Estimated by a model fitted to DFT

ZnSe, +2 state of Sr interstitial, zinc-blende; ML-predicted HSE06; activation energy for migration 1.22 eV